| compound | space group | system | method | remark | result |
|---|---|---|---|---|---|
| cubic TiN(100) on a tetragonal BaMoO₄(001) substrate | - | - | ML-r2SCAN+rVV10 with HSE06 band edges | this method failed a lab check | n-type barrier height 0.50 eV |
| Ta₃B₄/CdZnTe₂(110) | - | - | ML-r2SCAN | - | interfacial energy 1.76 J/m2 |
| Ge2MoO5 | Fdd2 | - | ML-r2SCAN+rVV10 | - | enthalpy of formation -1.69 eV atom⁻¹ |
| Au₅O(BO₃) | C2/c, monoclinic | neutral O vacancy, at the O-rich extreme | ML-r2SCAN | - | formation energy E_f 2.23 eV |
| Cs3Ga7 | Cmmm | (021) surface | ML-r2SCAN+rVV10 | - | E_surf 0.45 J/m2 |
| Ge/Si₀.₂₁₈₇₅Ge₀.₆₅₆₂₅Sn₀.₁₂₅ interface, strained to In₀.₁₂₅Al₀.₈₇₅As (001) | - | - | ML-HSE06+SOC | this method failed a lab check | conduction band discontinuity ΔEc (positive if higher in Si₀.₂₁₈₇₅Ge₀.₆₅₆₂₅Sn₀.₁₂₅) 0.09 eV |
| Sc3PN | Cmcm | - | ML-r2SCAN | without LO-TO splitting | highest optical phonon frequency at Γ 512 cm⁻¹ |
| amorphous Ge45Pb36Si14S5 | - | - | ML-r2SCAN+rVV10 | a learned potential made the glass | E-modulus 46.3 GPa |
| BPd₂O₆ | P4₂/mnm, tetragonal | - | ML-HSE06 | - | predicted VBM–CBM gap 0.00 eV |
| ZnSe/Al₀.₅Ga₀.₅As₀.₅₆₂₅Sb₀.₄₃₇₅ interface, strained to In₀.₇₅Al₀.₂₅As (001) | - | - | ML-HSE06+SOC | this method failed a lab check | valence band discontinuity ΔEv (positive if higher in ZnSe) -0.89 eV |
| Ti | P6₃/mmc, hexagonal | Cr in dilute solid solution | ML-r2SCAN | - | enthalpy of dissolution of the solute from its elemental form 0.58 eV |
| TaNbAl3CrSe8 | P-1 | - | ML-r2SCAN | - | effective mass of holes 1.93 m_e |
| Y₂Mg₂Cr₃Rh₂O₁₃ | R3̄m, rhombohedral | - | ML-r2SCAN+U | - | elastic shear modulus 87 GPa |
| Sr₂MgH₄F₂ | C2/m, monoclinic | F vacancy, Δμ at the growth limit of lowest defect ΔHf | ML-r2SCAN with HSE06 band edges | further charges may be stable | formation energy (EF = Eg/2) 0.19 eV |
| Ag2BeGeS4 | I-4 | Rh on Ag's site, in the growth that favours it most | ML-r2SCAN with HSE06 band edges | further charges may be stable | formation energy (EF = Eg/2) 1.94 eV |
| Li₈MnO₆ | R3̄, rhombohedral | (112̄0) facet | ML-r2SCAN+U+rVV10 | - | ionization potential (IP) 4.41 eV |
| film of a-Hf₀.₈In₀.₂O₁.₉ on Ge | - | - | ML-r2SCAN with hybrid band edges, after melting in r2SCAN | this method failed a lab check | conduction band discontinuity ΔEc (positive if higher in Hf₀.₈In₀.₂O₁.₉) 1.88 eV |
| Rh(111)/1L HfS₂ contact | - | - | ML-r2SCAN+rVV10 with HSE06 band edges | this method failed a lab check | n-type barrier height 0.55 eV |
| melt-quenched amorphous Mo₈₂Ni₁₈ (at.%) | - | - | ML-r2SCAN | a learned potential made the glass; the modulus is about 15% above a fully relaxed glass's | E-modulus 168 GPa |
| stack of two NiS monolayers | - | - | ML-r2SCAN+rVV10 | this method failed a lab check | separation work 0.454 J/m2 |
| BaAgPS3 | C2/m | - | ML-r2SCAN+rVV10 | - | effective mass of holes 0.93 m_e |
| CuAl on AlN(000-1) | - | - | ML-r2SCAN | - | interfacial energy 1.89 J/m2 |
| HgAl2Se2 | P-6m2 | - | ML-r2SCAN+rVV10 | - | effective mass of holes 0.53 m_e |
| Mg₃Ge₆Sb₈ | P4₃32, cubic | 300 K | ML-r2SCAN+rVV10 | - | isotopically pure κph 2.76 W m⁻¹ K⁻¹ |